Crystal & Symmetry & Case & Theory & E$_{m}$ [eV] \\
\hline
O$_{6}$RuTi$_{2}$ & P4$_{2}$/mnm & ruthenium vacancy hopping, ion charge: 1, path: the easiest & ML-r2SCAN on a learned potential's paths & 2.50 \\